crystal & symmetry & system & functional & monoisotopic lattice thermal conductivity [W/(m·K)] \\
\hline
FeCoO3 & P21/c, No. 14 & 300 K & ML-DFT (r2SCAN) & 12 \\